Neural-network predictions for real and hypothetical materials (not calculations)

ML-DFT-r2SCAN predicts that monoclinic Ir2Sn2Co2Fe7Ti (space group Pc, No. 7) has an absorption of a small sphere in water (700 to 1350 nm) of 4.53 μm²/μm³.
ML-r2SCAN+rVV10 gives tetragonal Bi3SnAg4Sr2 (space group P-4m2, No. 115) an absorption of a small sphere in water (700 to 1350 nm) of 8.49 μm²/μm³.
ML-DFT-r2SCAN gives tetragonal GaZn7Sr2 (space group P-4m2, No. 115) an absorption of a small sphere in water (700 to 1350 nm) of 4.18 μm²/μm³.
ML-DFT-r2SCAN gives tetragonal Ca2SiN2 (space group P42/mbc, No. 135) an absorption of a small sphere in water (700 to 1350 nm) of 11.7 μm²/μm³.
ML-DFT-r2SCAN predicts that Rh5InSn (space group P4/mmm) has an absorption of a small sphere in water (700 to 1350 nm) of 3.49 μm²/μm³.
ML-DFT-r2SCAN gives Y2RhSb (space group Pnma) an absorption of a small sphere in water (700 to 1350 nm) of 5.36 μm²/μm³.
ML-DFT-r2SCAN gives rhombohedral RuPd3Ga3Y (space group R-3m, No. 166) an absorption of a small sphere in water (700 to 1350 nm) of 5.63 μm²/μm³.
ML-DFT-r2SCAN predicts that monoclinic CoCuAsO (space group Cm, No. 8) has an absorption of a small sphere in water (700 to 1350 nm) of 6.05 μm²/μm³.